Predictions of a model fitted to DFT for known or invented materials (not first-principles results):

Q: What does ML-r²SCAN with HSE06 band edges give for a missing K atom (VK) in K2OsO4 (space group C2/m, monoclinic) (in the growth that favours it most) (remark: further charges may be stable)?
A: The E_form (EF at midgap) is 0.70 eV.

Task: estimate the ML-r2SCAN result for a TiMoN2(110) slab (space group P4/mmm, tetragonal).
Answer: vacuum work function 3.28 eV

Task: estimate the ML-r2SCAN result for a CaSn2O5(100) slab (space group C2/c, monoclinic).
Answer: ionization potential (IP) 6.43 eV

Task: estimate the ML-r2SCAN result for Ca6MnFeC5 (space group P1, triclinic).
Answer: incompressibility 47.0 GPa

Q: What does ML-r2SCAN give for Si2OS3 (space group R-3, rhombohedral)?
A: The static relative permittivity is 4.79.

Q: What does ML-r2SCAN give for Ti3W on amorphous Al2O3 (remark: a learned potential made the glass; this method failed a lab check)?
A: The effective work function (EWF) is 3.69 eV.

Task: estimate the ML-r²SCAN+rVV10 result for a Na2Ti2Se5(130) slab (space group C2/c, monoclinic).
Answer: surface energy per unit area 0.40 J/m2

Task: estimate the ML-r²SCAN+D3 result for amorphous Si9Ge5S86 (remark: a learned potential made the glass).
Answer: formation energy -0.17 eV/atom

Q: What does ML-r2SCAN give for the (011) surface of Sm3ReO7 (space group Amm2) (from the bulk band edges) (remark: 4f levels left out)?
A: The ionization potential (IP) is 4.32 eV.

Q: What does ML-HSE06 give for Sc on Ni's site in NbNiIn (space group F-43m) (remark: further charges may be stable)?
A: The charge-state transition level (+1/0) referenced to the VBM is 0.25 eV.

Q: What does ML-r2SCAN give for Zn2Si2AsP3 (space group C2, monoclinic)?
A: The average lattice thermal conductivity κL at 300 K without isotope scattering (Boltzmann transport equation, r2SCAN) is 24.3 W/m·K.

Q: What does ML-r2SCAN give for Mg3Zn2O5 (space group Immm, orthorhombic)?
A: The shear modulus G is 106 GPa.